Q: What does ML-r²SCAN give for CaBi2HfTe6 (space group R3)?
A: The shear modulus is 13 GPa.